Rough figures, taken from calculations and perturbed at random

Formula	Space group	System	Method	Remark	Result
m-HfO2	-	Y at a Hf site paired with Y in place of one Hf atom	approximate HSE06	-	E_B (neutral) 0.38 eV
wurtzite GaN	-	Mn_Ga-V_Ga complex	approximate HSE06	-	binding energy of the pair in charge state -1 0.4 eV
diamond cubic Si	Fd-3m	interstitial Na beside B replacing a Si atom	approximate HSE06	-	equilibrium binding energy at the valence band's top 0.58 eV
alpha-quartz SiO2	P3221	Al occupying one Si site with C on the O sublattice as its nearest neighbour	approximate HSE06	Al_Si–C_O(0) has rearranged away from the named sites	energy gain upon Al_Si(-1) + C_O(+1) → Al_Si–C_O(0) 1.81 eV